A machine-learned model estimated all of the following values to approximate the stated functional; they are not calculations or measurements. Some random noise has been added.

In the ML-estimated r2SCAN+rVV10 description of a layer of Cu(111) on a substrate of Ni2Si(210) (Co2Si structure) with 3.2e14 atoms/cm² of H sandwiched between them (remark: this method has passed no lab check, and failed one on pairs that react), the film-substrate work of separation (including relaxation, with the impurity remaining on the surface where it is more stable) is 3.0 J/m2.
The ML-estimated r2SCAN relaxed work of separation (impurity left on the energetically preferred surface) for a film of Sn(100) on V-ended 211 MAX-type V2AlC(0001) with an amount of Mn equivalent to 0.67 ML at the interface (remark: not checked against measurements) is 3.4 J/m².
For A-type sesquioxide-type La2O3(0001) coated with Mo(110), with H at 11.2 atoms per nm² at the boundary (remark: not checked against measurements), ML-estimated r2SCAN gives the work of adhesion (energy per area to part the interface into relaxed surfaces, leaving the impurity where the energy is lower) as about 0.7 J/m².
With the ML-estimated r2SCAN functional, the impurity-modified work of separation for the Ag(111)-on-C49-type TiSi2(001) interface carrying 10.5 H atoms per square nanometre (remark: not checked against measurements) works out to about 0.8 J/m².
[ML-estimated r2SCAN] The interfacial work of separation (both surfaces relaxed, impurity retained by the one that binds it more strongly) for the Cu(001)/ScB2(10-11) (aluminium diboride structure) junction incorporating Mg at 1/3 monolayer coverage (remark: not checked against measurements) is 2.79 J/m2.
Within ML-estimated r2SCAN, the relaxed separation work (lower of the values for leaving the impurity on the film or on the substrate) for an overlayer of Sb(0001) on C40-type TaSi2(10-11) with 2.0 atoms/nm² of B at the buried interface (remark: not checked against measurements) comes to 0.8 J/m².
Property: relaxed film-substrate work of separation; system: the Re(0001)-on-MnP-type PdSi(011) interface carrying 1.4e15 atoms/cm² of S (remark: not checked against measurements); ML-estimated r2SCAN value: about 0.4 J/m2.
For the separation energy per unit area (after relaxation, impurity kept on the side that minimizes the energy) for NiAl(110) bonded to molybdenum disilicide-type WSi2(001) with 3.6e14 atoms/cm² of Zr in between (remark: this method has passed no lab check, and failed one on pairs that react), the ML-estimated r2SCAN+rVV10 value is 3.1 J/m2.
Note on the Sn(100)/TaN(10-11) (ε-TaN structure) stack with 13.5 atoms of Cr per square nanometre between the layers (remark: this method has passed no lab check, and failed one on pairs that react): relaxed work of separation with ML-estimated r2SCAN+rVV10 is about 3.76 J/m².
Based on ML-estimated r2SCAN+rVV10, the relaxed film-substrate work of separation for Ta(110) deposited over B at a coverage of 0.20 ML on Al-ended Ti2AlN(0001) (211 MAX structure) (remark: this method has passed no lab check, and failed one on pairs that react) is estimated at 4.4 J/m².
Q: What is the ML-estimated r2SCAN+rVV10 work of separation for an interface holding an amount of Al equivalent to 1/2 ML between Pt(111) and baddeleyite-type ZrO2(001) (remark: this method failed a lab check: a work of adhesion's change between two substrates)? A: 2.2 J/m2.
Evaluating the work of adhesion (energy per area to part the interface into relaxed surfaces, leaving the impurity where the energy is lower) for the Al(111)/VB(101) (CrB structure) stack with B at a coverage of 0.20 ML between the layers (remark: not checked against measurements) with ML-estimated r2SCAN gives about 3.0 J/m2.
What does ML-estimated r2SCAN+rVV10 give for the interfacial work of separation of an interface holding an amount of Mn equivalent to 1.29 ML between Bi(0001) and Al-ended Nb2AlC(0001) (211 MAX structure) (remark: this method has passed no lab check, and failed one on pairs that react)? about 2.07 J/m².
Going by ML-estimated r2SCAN+rVV10, the relaxed separation energy per unit area for LiF(001) (rock salt structure) coated with Mo(110), with 7.9 atoms/nm² of P at the boundary (remark: this method failed a lab check: a work of adhesion's change between two substrates) should be about 0.36 J/m2.
Estimated relaxed adhesion energy (work per area to split the interface, minimized over which surface keeps the impurity) for TiN(001) on Mo-ended Mo3Si(110) (A15 structure) with 12.9 Ti atoms per square nanometre where the two meet (remark: not checked against measurements) (ML-estimated r2SCAN): 1.82 J/m2.
